Surrogate-model predictions

Compound; Space group; System; Functional; Remark; Result
rutile (titania); -; Mo_{Ti}-Sn_{Ti}; estimated HSE06; -; E_bind (positive = bound) for Mo_{Ti} (q = 0) + Sn_{Ti} (q = 0) ⇌ (Mo_{Ti}-Sn_{Ti}) (q = 0) -0.05 eV
HfZrO4; Pc; Cu on Hf's site next to Sr on Hf's site, an ordered alloy; ML-predicted HSE06; -; E_bind (positive = bound) for Fermi energy at the conduction band edge -0.55 eV
cubic Y2O3; Ia-3; interstitial Be next to interstitial C; estimated HSE06; -; E_bind (positive = bound) for Be_{i} (q = +2) + C_{i} (q = +2) ⇌ (Be_{i}-C_{i}) (q = +4) -0.84 eV
InGaZnO4; P2/m; P on O's site next to Zn on O's site, an ordered alloy; ML-predicted HSE06; -; E_bind (positive = bound) for P_{O} (q = -1) + Zn_{O} (q = +1) ⇌ (P_{O}-Zn_{O}) (q = 0) 1.69 eV
zinc-blende gallium(III) arsenide; F-43m, cubic; Ta_{Ga}-Be_{i}; ML-estimated HSE06; -; E_bind (positive = bound) for Ta_{Ga} (q = 0) + Be_{i} (q = 0) ⇌ (Ta_{Ga}-Be_{i}) (q = 0) 0.58 eV
wurtzite beryllia; -; Ta diffusing interstitially, +2 charge state; ML-r²SCAN; -; migration barrier 1.98 eV
rutile stannic oxide; P42/mnm, tetragonal; Ba_{Sn}-Mg_{Sn}; ML-predicted HSE06; shallow levels aren't counted; trap level Et − Ev (2−/3−) 2.29 eV
tetragonal zirconium dioxide; -; Ti diffusing interstitially, +4 charge state; estimated r²SCAN; -; migration barrier 2.48 eV